Machine-learning estimates, not calculations

ML-HSE06 hybrid DFT predicts that Sr on Ga's site next to interstitial Be in wurtzite GaN (P63mc) has an association energy (positive if bound) for neutral pair from neutral constituents of 4.1 eV.
ML-estimated HSE06 hybrid DFT predicts that Lu on Ge's site next to Si on Ge's site in rutile GeO2 (P42/mnm) has an association energy (positive if bound) for neutral pair from neutral constituents of 0.3 eV.
ML-predicted HSE06 hybrid DFT predicts that the B-As pair (B_Hf–As_O) in m-HfO2 has an association energy (positive if bound) for (As_O-B_Hf)²⁺ from As_O³⁺ + B_Hf⁻ of 4.19 eV.
ML-predicted HSE06 hybrid DFT gives Ca on Hf's site next to interstitial H in HfZrO4 (Pc) (an ordered alloy) an association energy (positive if bound) for (Ca_Hf-H_i)⁻ from Ca_Hf²⁻ + H_i⁺ of 0.59 eV.
estimated HSE06 hybrid DFT gives the Mg-C pair (Mg_Zr–C_Zr) in monoclinic ZrO2 (P2_1/c) an association energy (positive if bound) for neutral pair from neutral constituents of 1.3 eV.
estimated HSE06 hybrid DFT gives the N-Al pair (N_As–Al_Ga) in GaAs an association energy (positive if bound) for Fermi energy at the valence band edge of 0.27 eV.
ML-predicted HSE06 hybrid DFT predicts that the H-S pair (H_i–S_N) in beta-Si3N4 has an association energy (positive if bound) for (S_N-H_i)²⁻ from S_N⁻ + H_i⁻ of 0.15 eV.
estimated HSE06 hybrid DFT gives the Na-vacancy pair (Na_i–V_Si) in Si an association energy (positive if bound) for (V_Si-Na_i)⁰ from V_Si⁻ + Na_i⁺ of 1.02 eV.
ML-predicted HSE06 hybrid DFT predicts that the Sn-Re pair (Sn_Al–Re_Al) in alpha-Al2O3 (R-3c) has an association energy (positive if bound) for (Re_Al-Sn_Al)³⁺ from Re_Al²⁺ + Sn_Al⁺ of -0.77 eV.